Estimated by a model fitted to DFT

[surrogate r2SCAN+rVV10] trigonal dititanium oxide (10-10) covered by cubic lithium(100): work of separation = 1.89 J/m2
[surrogate r2SCAN+rVV10] cubic neodymium monoselenide (100) covered by tetragonal BaNb4O6(001): work of separation = 2.17 J/m2
[surrogate r2SCAN+rVV10] cubic ceria(111) covered by tetragonal nickel fluoride (110): work of separation = 0.81 J/m2
[surrogate r2SCAN+rVV10] tetragonal barium orthoplumbate (112) covered by rhombohedral RbHoSe2(0001): work of separation = 0.62 J/m2
[surrogate r2SCAN+rVV10] monoclinic barium bismuthate (10-1) covered by orthorhombic Li2PdO2(011): work of separation = 0.92 J/m2
[surrogate r2SCAN+rVV10] Fm-3m NiO(100) on P4/nmm PrSF(001): work of separation = 0.79 J/m2
[surrogate r2SCAN+rVV10] orthorhombic Cu3Al(100) covered by hexagonal Ru7B3(10-10): work of separation = 3.9 J/m2
[surrogate r2SCAN+rVV10] orthorhombic BiCuS2(001) covered by trigonal CaZn2As2(10-11): work of separation = 0.55 J/m2
[surrogate r2SCAN+rVV10] tetragonal tetrapalladium sulfide (110) covered by orthorhombic Pd3B(001): work of separation = 3.2 J/m2
[surrogate r2SCAN+rVV10] cubic niobium-tin(110) covered by tetragonal Hf3Te2(001): work of separation = 1.64 J/m2
[surrogate r2SCAN+rVV10] rhombohedral SnSb2Te4(0001) covered by cubic YZn(111) (remark: this method failed a lab check: work of separation): work of separation = 2.34 J/m2
[surrogate r2SCAN+rVV10] lanthanum(001)/vanadium nitride (001) interface (remark: this method has passed no lab check, and failed one on pairs that react): work of separation = 2.03 J/m2
[surrogate r2SCAN+rVV10] hexagonal cadmium selenide (10-10) covered by hexagonal Ta4AlC3(0001) (remark: this method failed a lab check: work of separation): work of separation = 1.9 J/m2
[surrogate r2SCAN+rVV10] cubic K3OI(100) covered by orthorhombic palladium diselenide (001): work of separation = 0.73 J/m2
[surrogate r2SCAN+rVV10] rhombohedral SrCeN2(10-14) covered by cubic gallium arsenide (100): work of separation = 1.26 J/m2
[surrogate r2SCAN+rVV10] cubic lead titanate (110) covered by tetragonal zinc germanium arsenide (110): work of separation = 1.26 J/m2